Estimates from a network trained on simulations for materials that may not exist (not simulated directly):

Calculations on K2Np3Tl2CdO12 (P-1) with ML-HSE06 yield a high-frequency relative permittivity of 4.2.
Calculations on Ti solute in Rh at 550 K with ML-r2SCAN yield a ΔG_seg at grain boundaries of -0.2 eV.
With ML-r²SCAN+rVV10, we obtain for a-W₀.₇₃Mg₀.₂₇O₂.₄₆ (remark: a learned potential made the glass) an E of 45 GPa.
Calculations on monoclinic ordered Ga₀.₈₇₅Al₀.₁₂₅(100) (C2/m, no. 12) with ML-r2SCAN yield an E_vac − EF of 4.3 eV.
Calculations on orthorhombic KTl₄Br₅ (Pnma, no. 62) with ML-r²SCAN+rVV10 yield a formation enthalpy of -1.1 eV per atom.
With ML-r²SCAN+rVV10, we obtain for a-Al₅Se₂₆Si₁₀Te₅₉ (remark: a learned potential made the glass) a formation energy per atom of -0.1 eV per atom.
With ML-r²SCAN+rVV10 with HSE06 band edges, we obtain for orthorhombic PtGe(101) deposited on rhombohedral LaAlO₃(101̄4) (remark: this method failed a lab check) an electron injection barrier of 1.8 eV.
With ML-HSE06, we obtain for monoclinic La₂₄Al₇YbO₄₈ (Cm, no. 8) a formation enthalpy of -3.5 eV per atom.
With ML-r2SCAN, we obtain for tetragonal Ba₂Ir₄ZnAs₃ (P4̄m2, no. 115) a formation enthalpy of -0.6 eV per atom.
Calculations on a-Ge₄₁S₁₀Se₁₅Te₃₄ with ML-r²SCAN+rVV10 (remark: a learned potential made the glass) yield a density of 4.9 g/cm^3.
With ML-r²SCAN+rVV10, we obtain for amorphous Si43H36Co21 at 2.154 g/cm³ (remark: a learned potential made the glass) a formation energy per atom of 0.0 eV per atom.
With ML-r2SCAN, we obtain for monoclinic Y₂Nb₃Pt (Cm, no. 8) a formation enthalpy of -0.3 eV per atom.
With ML-r2SCAN, we obtain for triclinic Mg₇BeZnCd₇O₁₆ (P1, no. 1) a mh* of 2.6 m_e.
Calculations on a-Si₀.₆Al₀.₃₆Sr₀.₀₄O₁.₇₈ with ML-r2SCAN (remark: a learned potential made the glass) yield a formation energy per atom of -3.0 eV per atom.
With ML-r²SCAN with HSE06's shift, we obtain for amorphous Hf71Si22Sr7 oxynitride with 43% N (remark: a learned potential made the glass; this method failed a lab check) an estimated Tauc gap of 3.6 eV.
With an ML model of a learned potential, we obtain for amorphous La54Si46 oxide a density of 4.7 g/cm^3.
With ML-r²SCAN+rVV10 with HSE06 band edges, we obtain for tetragonal WSi₂(001) deposited on N(110) (Fd3̄m), lattice match 2 (remark: this method failed a lab check) an electron injection barrier of 3.3 eV.
With an ML model of the study of adsorption in HSE06 (starting from r²SCAN's structures), we obtain for hexagonal AuNi₆Zn₄(202̄1) (P6̄m2, no. 187) an O adsorption energy (HSE06) of 0.2 eV.
With ML-r2SCAN, we obtain for BaLa5Ga3 (Amm2) a plasma energy ħω_p of 1.7 eV.
Calculations on Ru(0001) on V2C(111) (ζ-Fe2N structure) with ML-r²SCAN+rVV10 (remark: this method failed a lab check) yield an interfacial cleavage energy of 4.5 J m-2.
With ML-r²SCAN with HSE06 band edges, we obtain for Ge on the Mg site (Ge(Mg)) in rhombohedral magnesium metagermanate (MgGeO₃) (R3̄, no. 148) (under the most favorable growth conditions for the defect) (remark: further charges may be stable) a formation energy ΔEf with the Fermi level at the center of the bandgap of 0.3 eV.
With ML-r²SCAN+rVV10, we obtain for amorphous In94Ge3Zn3 oxide (remark: a learned potential made the glass) a density of 6.8 g/cm^3.
Calculations on Pu3Zr3NiBr15 (C2) with ML-HSE06 yield an estimated band gap Eg of 1.1 eV.
Calculations on hexagonal In₃Mo₂Cl₉ (P6₃/mmc, no. 194) with ML-r²SCAN+U+rVV10 (remark: without LO-TO splitting) yield a maximum zone-center phonon frequency (no LO-TO splitting) of 331 1/cm.